Properties predicted by machine learning:

Compound; Space group; Theory; Cohesive energy [eV/atom]
Rb4Cu34Se27; P4/mmm; ML-r2SCAN+rVV10; 3.69
Ca2Gd3Bi3TeO13; C2/m; ML-r2SCAN; 5.20
MgZr3Sc2TiGa3; P4/mmm; ML-r2SCAN; 4.46
Cs3InSb2O6; P-3m1; ML-r2SCAN; 3.91
Y12Mg9Sc8Sn6Pt5; Pm; ML-r2SCAN; 4.37
In24FeAs7S24; Fd-3m; ML-r2SCAN+rVV10; 3.48
Ba2Ti3SnO9; Pm; ML-r2SCAN; 6.24
Cs3BiSe4; Pnma; ML-r2SCAN; 2.79
RbGaSi2S6; I4/mcm; ML-r2SCAN+rVV10; 4.17
MgZn2-type YbCd2; -; ML-r2SCAN; 1.81
NbPS5; P1; ML-r2SCAN+rVV10; 4.32
Ir5AlB2; Immm; ML-r2SCAN; 6.78
RhAuTe; Pbca; ML-r2SCAN; 3.89
LiTl8GdCu6F24; Pnma; ML-r2SCAN; 3.85
Nb2W4Si5; Ibam; ML-r2SCAN; 6.57
CaZr3O4F6; Fm-3m; ML-r2SCAN; 6.53
LiHfNiGa; F-43m; ML-r2SCAN; 4.37
Cu3Si; Imm2; ML-r2SCAN; 4.08
Sr3Rh2O6; C2/m; ML-r2SCAN; 5.05
HfP2; P6/mmm; ML-r2SCAN; 5.18
La2AgSb4; P-4m2; ML-r2SCAN+rVV10; 4.16
CsMgInF6; Imma; ML-r2SCAN; 4.37
CuZn2BSe4; I-42m; ML-r2SCAN+rVV10; 3.55
MgAlSiN3; Cc; ML-r2SCAN; 5.48
CuGa(PO4)2; P-3; ML-r2SCAN; 4.92
PtAg2Au5; P4/mmm; ML-r2SCAN; 3.62
Ti2Re3C3; P63/mmc; ML-r2SCAN; 7.36
RbKNa2Li12Si4O16; I4/m; ML-r2SCAN; 4.91
Mn2CuAl3; Cmmm; ML-r2SCAN; 3.83
NaSiAsS; Pca2_1; ML-r2SCAN; 3.61
CdIrO3; Pnma; ML-r2SCAN; 4.32
VZnCo4Sn3Rh3; R3m; ML-r2SCAN; 4.44